# Estimates from a network trained on simulations for known or invented materials

[ML-DFT (r2SCAN)] Au3Ir2Rh8 [C2/m]: Drude plasma energy ħΩ_p = 4.43 eV
[ML-DFT (r2SCAN)] Sr5In2Zn [Pbam]: Drude plasma energy ħΩ_p = 1.83 eV